Rough figures, taken from calculations and perturbed at random

* hexagonal La2O3, Al on La's site next to a vacancy of O: approximate HSE06 thermodynamic charge transition level (+2/+1) from the valence band 3.65 eV